Values estimated by a neural network (not simulated directly).

Zr5InPd3Pt2 (I4mm) | ML-r2SCAN | interband ε2 (1 eV) 38.4
BaMgSn2 (P4/mmm) | ML-r2SCAN | interband ε2 (1 eV) 24.5
Ti4Ru3Zn (Pmmm) | ML-r2SCAN | interband ε2 (1 eV) 28.4
Mg8NiPd2Pt2 (Cmmm) | ML-r2SCAN | interband ε2 (1 eV) 36.3
Sc48Zn18Ni6Te3S (Imm2) | ML-r2SCAN | interband ε2 (1 eV) 39.0
Sc4NiAl3 (P4/mmm) | ML-r2SCAN | interband ε2 (1 eV) 26.5
HfZnSi (P63/mmc) | ML-r2SCAN | interband ε2 (1 eV) 38.7
La2ScGe3Ga4 (P-4m2) | ML-r2SCAN | interband ε2 (1 eV) 44.0
HfMgIn (P-6m2) | ML-r2SCAN | interband ε2 (1 eV) 27.3
Sr3Pt2Ag4 (C2/m) | ML-r2SCAN | interband ε2 (1 eV) 12.7
ScHfAg2Sn2 (P3m1) | ML-r2SCAN | interband ε2 (1 eV) 23.4
ZrTa4 (P6/m) | ML-r2SCAN | interband ε2 (1 eV) 42.4
Ca2IrZn6 (P42/mnm) | ML-r2SCAN | interband ε2 (1 eV) 41.2
La2RhPd4Pb3 (P-4m2) | ML-r2SCAN | interband ε2 (1 eV) 30.9
Ta2TcNi3 (Im-3) | ML-r2SCAN | interband ε2 (1 eV) 53.7
YFe3Te8 (C2/m) | ML-r2SCAN+rVV10 | interband ε2 (1 eV) 22.0
Eu5Rh4F (I4) | ML-r2SCAN+rVV10 | interband ε2 (1 eV) 24.0
Sr2Sc6Ni5Ge8Ir4Ru15 (P-3m1) | ML-r2SCAN | interband ε2 (1 eV) 31.5
IrAu2Zn7 (P3m1) | ML-r2SCAN | interband ε2 (1 eV) 46.0
Sc6Ti9Zn3In2Ni12Ru8 (P-43m) | ML-r2SCAN | interband ε2 (1 eV) 36.0
La2NiPd3In2 (P3m1) | ML-r2SCAN | interband ε2 (1 eV) 21.4
Ag2Br3F6 (R-3c) | ML-r2SCAN | interband ε2 (1 eV) 0.82
Sr4Ca2Al9Ir6 (C2/m) | ML-r2SCAN | interband ε2 (1 eV) 28.1
Sc4In24Ga2Ni3 (Imm2) | ML-r2SCAN | interband ε2 (1 eV) 67